# Values estimated by a neural network for possibly hypothetical materials

formula; symmetry; method; DD-r²SCANH direct–fundamental gap difference E_g,dir − E_g [eV]
Ti2Si3O10; #65; ML-DD-r2SCANH with spin-orbit coupling; 0.021
MgGa2Se4; Pbam; ML-DD-r2SCANH with spin-orbit coupling; 0.006